Formula & Method & Remark & Electron Schottky barrier [eV] \\
\hline
Fm-3m Al(111)/Fd-3m Y2Ti2O7(100) contact & ML-r2SCAN+rVV10 with HSE06 band edges & this method failed a lab check & 0.50 \\
C2/m Ni3Sn4(100)/Fd-3m La2Zr2O7(110) contact & ML-r2SCAN+rVV10 with HSE06 band edges & this method failed a lab check & 1.88 \\
Fm-3m TiC(100) on Fd-3m Ca2Ta2O7(110) & ML-r2SCAN+rVV10 with HSE06 band edges & this method failed a lab check & 1.73 \\
P4/mcc NbTe4(100)/Imma Zn2SnO4(010) [spinel (110)] contact & ML-r2SCAN+rVV10 with HSE06 band edges & this method failed a lab check & 0.61 \\
Pm-3m YAg(111)/Fm-3m CeO2(111) contact & ML-r2SCAN+rVV10 with HSE06 band edges & this method failed a lab check & 0.75 \\
P4/nmm ZrSiS(001)/P-421m BaTe3(001) contact & ML-r2SCAN+rVV10 with HSE06 band edges & this method failed a lab check & 0.13 \\
Pm-3m NbIr3(110)/Fm-3m CaF2(111) contact & ML-r2SCAN+rVV10 with HSE06 band edges & this method failed a lab check & 3.09 \\
Im-3m Nb(110)/Fm-3m CaSe(100) contact & ML-r2SCAN+rVV10 with HSE06 band edges & this method failed a lab check & 0.29 \\
Fm-3m TiN(100) on Pnna GeAsSe(001) & ML-r2SCAN+rVV10 with HSE06 band edges & this method failed a lab check & 0.58 \\
I4/mcm Ir3Si(110)/R-3m CsICl2(10-11) contact & ML-r2SCAN+rVV10 with HSE06 band edges & this method failed a lab check & 1.94 \\
Fm-3m HoAs(100)/P63mc AlN(11-20) contact & ML-r2SCAN+rVV10 with HSE06 band edges & this method failed a lab check; 4f levels left out & 2.78 \\
Fm-3m NbN(100)/I-42d AgAlS2(101) contact & ML-r2SCAN+rVV10 with HSE06 band edges & this method failed a lab check & 1.20 \\